This document contains no calculations or measurements, only machine-learned estimates of what each named method would give. Some random noise has been added.

The value we adopt for the surrogate r2SCAN+rVV10 relaxed work of separation (impurity left on the energetically preferred surface) of the Ta(110)/rhombohedral trifluoride-type AlF3(10-10) interface after the addition of S at a coverage of 0.44 ML (remark: this method failed a lab check: a work of adhesion's change between two substrates) is 0.41 J/m2.
For reference, the surrogate r2SCAN+rVV10 interfacial work of separation for RuAl(110) on WC-ended ζ-Fe2N-type W2C(110) with B at a coverage of 0.25 ML between them (remark: this method has passed no lab check, and failed one on pairs that react) is about 4.00 J/m².
Note on Pt3Sn(111) on rutile-type MgF2(101) with Mg at a dose of 3.0e14 cm^-2 trapped beneath the film (remark: not checked against measurements): film-substrate work of separation (including relaxation, with the impurity remaining on the surface where it is more stable) with surrogate r2SCAN is about 0.8 J/m².
For reference, the surrogate r2SCAN+rVV10 relaxed work of separation for Mo(110) in contact with aluminium diboride-type ScB2(10-11) across an interface containing O at an areal density of 7.2 nm^-2 (remark: this method has passed no lab check, and failed one on pairs that react) is 1.9 J/m2.
As for a film of CuPd(110) on anti-anatase-type Mo2N(001) with 9.7 atoms of F per square nanometre at the interface (remark: this method has passed no lab check, and failed one on pairs that react), the relaxed interfacial work of separation with surrogate r2SCAN+rVV10 comes out at about 1.0 J/m2.
Evaluating the relaxed separation energy per unit area for CuAu(101) bonded to YB6(111) (calcium hexaboride structure) with 1/4 ML of Cl in between (remark: not checked against measurements) with surrogate r2SCAN gives 0.0 J/m².
With the surrogate r2SCAN+rVV10 functional, the relaxed work of separation (cost per unit area of detaching the film, with the impurity on the more favourable face) for the In(101)/Al2O3(0001) (corundum structure) boundary decorated with 6.4 atoms of S per square nanometre (remark: this method failed a lab check: a work of adhesion's change between two substrates) works out to 1.2 J/m².
The short answer is that the surrogate r2SCAN+rVV10 relaxed separation energy per unit area for an overlayer of Os(0001) on wurtzite-type BeO(11-20) with P impurities at 6.2e14 cm⁻² at the buried interface (remark: this method failed a lab check: a work of adhesion's change between two substrates) is 0.5 J/m2.
For the relaxed adhesion energy (work per area to split the interface, minimized over which surface keeps the impurity) of the Ir(111)/Fe2P-type Pd2Si(11-21) stack with a sheet density of 3.8e14 C atoms per cm² between the layers (remark: this method has passed no lab check, and failed one on pairs that react), surrogate r2SCAN+rVV10 yields about 3.0 J/m2.
If surrogate r2SCAN is used for Na(110) deposited over a sheet density of 1.1e15 B atoms per cm² on LaAlO3(10-10) (rhombohedral perovskite structure) (remark: not checked against measurements), the resulting relaxed separation work (lower of the values for leaving the impurity on the film or on the substrate) is 1.2 J/m².
Note on Ag(001)/Ti-ended Ti2SC(0001) (211 MAX structure) with a sheet density of 1.1e15 N atoms per cm² between film and substrate (remark: this method has passed no lab check, and failed one on pairs that react): relaxed work of adhesion with surrogate r2SCAN+rVV10 is about 1.5 J/m2.
As for Na(110) on Al2O3(0001) (corundum structure) with 0.75 ML of Mn trapped beneath the film (remark: this method failed a lab check: a work of adhesion's change between two substrates), the relaxed film-substrate work of separation with surrogate r2SCAN+rVV10 comes out at about 0.9 J/m2.
The predicted work of separation after relaxation for the TiAl(101)/Pd-ended delafossite-type PdCoO2(0001) interface with Cl at 0.60 monolayer coverage (remark: this method has passed no lab check, and failed one on pairs that react), using surrogate r2SCAN+rVV10, is about 1.11 J/m2.
